Surrogate-model predictions

Calculations on a nickel interstitial beside a Ga_Al substitution in α-Al2O3 with ML-HSE06 yield a defect-pair binding energy for Ga_Al(0) + Ni_i(+2) → Ga_Al–Ni_i(+2) of 0.12 eV.